Properties predicted by machine learning for known or invented materials

formula & space group & functional & remark & highest optical phonon frequency at Γ [cm⁻¹] \\
\hline
Ba3Mg3Ti4O12 & P6_3, No. 173 & ML-HSEsol & without LO-TO splitting & 776 \\
Sr3YCr2O8 & P1, No. 1 & ML-r2SCAN+U & without LO-TO splitting & 717 \\